Machine-learning estimates for possibly hypothetical materials.

Calculations on trigonal Na2Mg3Al3Zn6Sn (space group P31m) with ML-DFT (r2SCAN) yield a plasma frequency of 4.88 eV.

With ML-r2SCAN+rVV10 with HSE06 band edges, we obtain for WS2(0001)/Cs2P3(001) a valence offset (film less substrate) of -0.99 eV.